Values estimated by a neural network for real and hypothetical materials

ML-r2SCAN with HSE06 band edges predicts that a N vacancy defect (v(N)) in AlBe3N3 [R3m] (remark: further charges may be stable) has a transition level above valence band (+1/0) of 4.23 eV.
ML-r2SCAN predicts that TlMn2S4 [P2/m] has a predicted band gap of 0.00 eV.